ML-r2SCAN+rVV10 and r2SCAN predicts that Cs2Ge3 in Fmmm, no. 69 has an electron polaron mass of 0.82 m_e.
ML-r²SCAN gives Ba3Be3H5C11N21 in P-1, no. 2 an electron polaron mass of 6.4 m_e.
ML-r²SCAN gives Al2SiO4(OH)2 in C2/c an electron polaron mass of 0.63 m_e.
ML-r2SCAN+rVV10 and r2SCAN gives Ba4Li2SmInSiSe10 in R3, no. 146 an electron polaron mass of 0.65 m_e.
ML-r²SCAN predicts that Bi3SbAs2 in Cmc2_1, no. 36 has an electron polaron mass of 0.153 m_e.
ML-r²SCAN predicts that Rb5HgF7 in P2_1/m, no. 11 has an electron polaron mass of 3.00 m_e.
ML-r²SCAN predicts that CaGe2Te7O6 in Pnma, no. 62 has an electron polaron mass of 0.52 m_e.
ML-r²SCAN gives SrDy2ZnO5 in Pnma, no. 62 an electron polaron mass of 1.01 m_e.
ML-r²SCAN gives Y2ZnF8 in C2, no. 5 an electron polaron mass of 1.84 m_e.
ML-r²SCAN predicts that BaLu4O7 in C2/c has an electron polaron mass of 0.95 m_e.
ML-r²SCAN gives ZnGa2TiO6 in P6_3mc, no. 186 an electron polaron mass of 2.31 m_e.
ML-r2SCAN+rVV10 and r2SCAN predicts that KSmS2 in R-3m has an electron polaron mass of 0.84 m_e.
ML-r²SCAN predicts that Zn2MoWO8 in P1, no. 1 has an electron polaron mass of 7.9 m_e.
ML-r²SCAN predicts that Na4Ga3Ti3O12Cl in P-43n, no. 218 has an electron polaron mass of 1.51 m_e.
ML-r²SCAN gives NaZnSbSe3 in C2/c, no. 15 an electron polaron mass of 0.48 m_e.
ML-r2SCAN+rVV10 and r2SCAN gives Cs3Ga13As10 in P4_2/mmc, no. 131 an electron polaron mass of 0.215 m_e.